Estimated by a model fitted to DFT

[surrogate r²SCAN+rVV10] NbP(001) grown on Cu3Sn(100): work of separation per unit area = 3.47 J m-2